# Estimates from a network trained on simulations

- Mg3V12Ga4Cu4Mo2 (Immm): ML-r2SCAN meta-GGA shear modulus 58 GPa